Machine-learning estimates, not calculations

Crystal & Method & Remark & Work of separation [J/m²] \\
\hline
cubic MgS(100) covered by rhombohedral Zr$_{3}$O(10$\bar{1}$1) & ML-predicted r²SCAN+rVV10 & this method failed a lab check: work of separation & 1.22 \\
I4/mmm MoSi2(001) on Cmce Ga(111) & ML-predicted r²SCAN+rVV10 & - & 2.01 \\
monoclinic MgV$_{2}$O$_{6}$(001) covered by hexagonal Pt$_{2}$B(0001) & ML-predicted r²SCAN+rVV10 & this method failed a lab check: work of separation & 0.96 \\
cubic RbF(100) covered by tetragonal BaO$_{2}$(110) & ML-predicted r²SCAN+rVV10 & - & 0.32 \\
Y(0001) on TiSi-ended Ti5Si3(10−11) (Mn5Si3 structure) & ML-predicted r²SCAN+rVV10 & this method has passed no lab check, and failed one on pairs that react & 2.89 \\
tetragonal CdSnP$_{2}$(101) covered by tetragonal AgGaSe$_{2}$(101) & ML-predicted r²SCAN+rVV10 & - & 0.83 \\
tetragonal GeO$_{2}$(101) covered by trigonal V$_{6}$C$_{5}$(0001) & ML-predicted r²SCAN+rVV10 & this method failed a lab check: work of separation & 3.51 \\
I41/amd MoB(001) on I4/mcm Ta2Ni(101) & ML-predicted r²SCAN+rVV10 & - & 5.12 \\
cubic Al(110) covered by cubic LaMg$_{2}$(100) & ML-predicted r²SCAN+rVV10 & - & 2.41 \\
Pm-3m ScAl3(100) on Pm-3m TlCl(100) & ML-predicted r²SCAN+rVV10 & this method failed a lab check: work of separation & 0.57 \\
Fm-3m Al(100) on Pm-3m TiTc(100) & ML-predicted r²SCAN+rVV10 & - & 4.91 \\
W(100) [Pm$\bar{3}$n] covered by cubic V$_{3}$Sb(100) & ML-predicted r²SCAN+rVV10 & - & 5.83 \\
orthorhombic IrSi(101) covered by cubic LiTl(111) & ML-predicted r²SCAN+rVV10 & - & 1.93 \\
tetragonal MnO$_{2}$(100) covered by orthorhombic ZrGe$_{2}$(021) & ML-predicted r²SCAN+rVV10 & this method failed a lab check: work of separation & 1.88 \\
cubic KBr(100) covered by orthorhombic GaO$_{2}$H(100) & ML-predicted r²SCAN+rVV10 & - & 0.4 \\
Cmc21 Zn2PN3(100) on P21/m TiS3(101) & ML-predicted r²SCAN+rVV10 & - & 0.41 \\